(001)-oriented Pr4Na2O2Cl9 surface in P2_1/m, no. 11 by ML-r2SCAN meta-GGA → specific surface energy 0.22 J/m^2
amorphous Al33Hf29Mg20Y18 oxynitride with 36% N by ML-r2SCAN+rVV10 (remark: a learned potential made the glass) → gravimetric density 5.81 g/cc
C12H14P2O4SZn in P-1, no. 2 by ML-r2SCAN+rVV10 → estimated E_g 3.48 eV
Si0.6Al0.4O0.75N0.7 glass by ML-r2SCAN with HSE06's shift (remark: a learned potential made the glass; this method failed a lab check) → estimated Tauc band gap 5.14 eV
ScGdLa2O6 in P6_3cm, no. 185, native O interstitial (O_i), growth conditions giving the lowest defect formation energy by ML-r2SCAN with HSE06 band edges (remark: further charges may be stable) → formation energy with the Fermi level at midgap 0.07 eV
FrF in Fm-3m, no. 225 by ML-r2SCAN+rVV10 → effective mass of electrons 0.36 m_e
(131)-oriented Ni2Zr3Si4 surface in C2/m, no. 12 by ML-r2SCAN meta-GGA → specific surface energy 1.75 J/m^2
Ge39S21Te21Ga19 glass by ML-r2SCAN+D3 (remark: a learned potential made the glass) → form. energy -0.16 eV/atom
Co4Zn3Mg3Ge6 in Cmcm, no. 63 by ML-DFT (PBEsol) → ΔH_f -0.21 eV/atom
W(100)/monolayer InSe junction by ML-r2SCAN+rVV10 → work of separation without relaxation 4.95 J/m^2
(0001)-oriented CrGa3O6 surface in R-3, no. 148 by ML-r2SCAN meta-GGA → E_vac − E_VBM 5.72 eV
WCs2F6 in P-3m1, no. 164 by ML-r2SCAN+U → hole mass 27.8 m_e
(221)-oriented Zr21Mg6C26 surface in Fm-3m, no. 225 by ML-DFT (PBEsol) → work function 3.80 eV
GeO2(0001) (quartz type) covered by Pb(001) by ML-r2SCAN+rVV10 (remark: this method failed a lab check) → work of separation W_sep 0.29 J/m^2
crystalline GaWN2/Al2O3 stack by ML-r2SCAN meta-GGA (remark: a learned potential made the glass) → ideal work of separation with unrelaxed surfaces 1.47 J/m^2
Ir3Ag9Cd16Y2 in Pm-3m, no. 221 by ML-r2SCAN+rVV10 → estimated E_g 0.00 eV
Mg5Ge2RuO10 in P2_1, no. 4, 300 K by ML-r2SCAN meta-GGA → isotopically pure κ_ph 9.4 W/m·K
Ba5Si2N6 in P2_12_12_1, no. 19, Ba-site K (KBa) by ML-HSE06 hybrid DFT (remark: further charges may be stable) → E(0/−1) - E_VBM 0.48 eV
P6/mmm TaB2(10-12) on P-4m2 AlInP2(100) [zincblende (110)] by ML-r2SCAN+rVV10 with HSE06 band edges (remark: this method failed a lab check) → n-SBH 1.00 eV
FeLaSi in P-6m2, no. 187 by ML-r2SCAN meta-GGA → mean linear CTE at 300 K 9.5 ppm/°C
HfLa3O in Pm-3m, no. 221 by ML-r2SCAN+rVV10 → ΔH_f -1.16 eV/atom
MgO-GeO2 glass (45 mol% GeO2, balance MgO) by an ML model of a learned potential → specific mass 3.45 g/cc
3C-SiC with a Zr0.9Y0.1O1.95 overlayer by ML-r2SCAN with hybrid band edges (remark: a learned potential made the glass; this method failed a lab check) → electron tunneling barrier 2.02 eV
Ba2SiS4 in P2_1/m, no. 11 by ML-r2SCAN and r2SCAN+rVV10 → static dielectric constant 10.9